Estimates from a network trained on simulations for materials that may not exist.

With ML-r²SCAN with HSE06 band edges, we obtain for a Zr vacancy defect in Ba3 O9 V2 Zr1 in No. 5 (in the growth regime where the defect forms most readily) (remark: further charges may be stable) a formation energy (EF = Eg/2) of 1.0 eV.
Calculations on Co1 Mg2 Nb1 O6 in No. 146 with ML-r²SCAN+U and HSE06 yield an ε∞ of 4.6.
Calculations on Bi2 Hf1 Ni4 Sb2 Zr2(114) in No. 121 with ML-r²SCAN+rVV10 yield a γ_surf of 1.8 J/m².
Calculations on an AlP0.6875As0.3125/GaP0.5625As0.4375 heterostructure on a (110) Al0.25Ga0.75P substrate with ML-HSE06 + spin-orbit coupling (remark: this method failed a lab check) yield an Ev(AlAs0.3125P0.6875) - Ev(GaAs0.4375P0.5625) of -0.7 eV.
With ML-r²SCAN+rVV10 with HSE06 band edges, we obtain for P42/nmc Nb4O5(100) on Fm-3m CdF2(111) (remark: this method failed a lab check) an n-type barrier height of 0.1 eV.
Calculations on a Co atom occupying a P lattice site in CdP2 (cadmium diphosphide) in No. 96 with an ML model of the study of a defect (r²SCAN, against HSE06's band edges) (remark: further charges may be stable) yield a ΔEf of the defect at midgap under optimal growth conditions for its formation of 2.7 eV.
Calculations on an AlSb/InSb0.5As0.5 heterostructure on a (001) InP substrate with ML-HSE06 + spin-orbit coupling (remark: this method failed a lab check) yield an Ev(AlSb) - Ev(InAs0.5Sb0.5) of -0.3 eV.
Calculations on amorphous Co59B29Zr9Si3 with ML-r2SCAN (remark: a learned potential made the glass) yield an energy of formation from the elements of -0.1 eV atom⁻¹.